Output of a DFT surrogate for possibly hypothetical materials (not first-principles results).

Q: What does ML-r2SCAN give for rhombohedral Ti₃₅Al₇Tl₇GeC₁₄ (space group R32, no. 155)?
A: The average linear thermal expansivity at T = 300 K is 7 10⁻⁶/K.

Task: estimate the ML-r²SCAN+U+rVV10 result for tetragonal Sr₂MnO₃Br (space group P4/nmm, no. 129).
Answer: average linear thermal expansivity at T = 300 K 16 10⁻⁶/K

Q: What does ML-r²SCAN, quasi-harmonic to first order give for Cs3N (space group Pnma)?
A: The mean linear thermal expansion coefficient at 300 K from r2SCAN is 32 10⁻⁶/K.

Q: What does ML-r2SCAN give for cubic ordered In₄Si₀.₂₅Ge₀.₇₅S₄ (space group Pa3̄, no. 205)?
A: The average linear thermal expansivity at T = 300 K is 7 10⁻⁶/K.

Task: estimate the ML-r2SCAN result for Y9In3N2 (space group P-3m1).
Answer: average linear thermal expansivity at T = 300 K 11 10⁻⁶/K

Task: estimate the ML-r²SCAN, quasi-harmonic to first order result for triclinic V₁₆IrPd₃Ru₂₀ (space group P1̄, no. 2).
Answer: mean linear thermal expansion coefficient at 300 K from r2SCAN 8 10⁻⁶/K

Task: estimate the ML-r2SCAN result for orthorhombic Y₃ZnS₂ (space group Immm, no. 71).
Answer: average linear thermal expansivity at T = 300 K 11 10⁻⁶/K

Task: estimate the ML-r2SCAN result for orthorhombic Sc₈InCo₆Rh (space group Pmma, no. 51).
Answer: average linear thermal expansivity at T = 300 K 11 10⁻⁶/K

Task: estimate the ML-r2SCAN result for orthorhombic YAlN₂ (space group Pmc2₁, no. 26).
Answer: average linear thermal expansivity at T = 300 K 5 10⁻⁶/K

Q: What does ML-r2SCAN give for MoGe (space group Cmcm)?
A: The average linear thermal expansivity at T = 300 K is 9 10⁻⁶/K.

Q: What does ML-r2SCAN give for monoclinic Zr₃GeO₈ (space group C2/c, no. 15)?
A: The average linear thermal expansivity at T = 300 K is 7 10⁻⁶/K.

Q: What does ML-r²SCAN, quasi-harmonic to first order give for PdCuAg4 (space group C2/m)?
A: The mean linear thermal expansion coefficient at 300 K from r2SCAN is 18 10⁻⁶/K.

Task: estimate the ML-r2SCAN result for orthorhombic CsAlGeO₄ (space group Imm2, no. 44).
Answer: average linear thermal expansivity at T = 300 K 9 10⁻⁶/K

Q: What does ML-r²SCAN, quasi-harmonic to first order give for tetragonal Fe₃Ni₃B₆Pt₅Rh₃ (space group P4/mmm, no. 123)?
A: The mean linear thermal expansion coefficient at 300 K from r2SCAN is 9 10⁻⁶/K.

Q: What does ML-r²SCAN, quasi-harmonic to first order give for hexagonal Sr₂Pt₃In₅ (space group P6̄, no. 174)?
A: The mean linear thermal expansion coefficient at 300 K from r2SCAN is 15 10⁻⁶/K.

Task: estimate the ML-r²SCAN, quasi-harmonic to first order result for Ho2Ga4CuTe2Pd3 (space group P-6).
Answer: mean linear thermal expansion coefficient at 300 K from r2SCAN 15 10⁻⁶/K

Q: What does ML-r2SCAN give for trigonal TiAl₄C₄ (space group P3̄m1, no. 164)?
A: The average linear thermal expansivity at T = 300 K is 7 10⁻⁶/K.

Q: What does ML-r2SCAN give for Ca2PtCu2As2O2 (space group I4/mmm)?
A: The average linear thermal expansivity at T = 300 K is 17 10⁻⁶/K.

Q: What does ML-r²SCAN, quasi-harmonic to first order give for tetragonal CuZn₂NaS₄ (space group I4̄2m, no. 121)?
A: The mean linear thermal expansion coefficient at 300 K from r2SCAN is 11 10⁻⁶/K.

Q: What does ML-r²SCAN+rVV10, quasi-harmonic to first order give for hexagonal Li₂BeMo₂Si₃N₈ (space group P6₃/mmc, no. 194)?
A: The mean linear thermal expansion coefficient at 300 K from r2SCAN is 6 10⁻⁶/K.

Task: estimate the ML-r2SCAN result for Co2Mo10N8O (space group Pnnm).
Answer: average linear thermal expansivity at T = 300 K 6 10⁻⁶/K

Q: What does ML-r²SCAN, quasi-harmonic to first order give for orthorhombic Cr₅B₆ (space group Cmmm, no. 65)?
A: The mean linear thermal expansion coefficient at 300 K from r2SCAN is 6 10⁻⁶/K.

Q: What does ML-r2SCAN give for Pa2GeSi5 (space group P4/mmm)?
A: The average linear thermal expansivity at T = 300 K is 12 10⁻⁶/K.

Task: estimate the ML-r2SCAN result for rhombohedral Cu₂HgSnSe₄ (space group R3m, no. 160).
Answer: average linear thermal expansivity at T = 300 K 10 10⁻⁶/K